At the ML-HSE06 hybrid DFT level, a Li vacancy in WThLi$_2$N$_4$ [Pc, monoclinic] (remark: further charges may be stable) shows a trap level E$_t$ − E$_v$ (-/0) of 0.45 eV.
According to ML-r2SCAN meta-GGA, the O-terminated diamond(110)–MnCoSi interface has a γ$_{int}$ of 0.56 J/m2.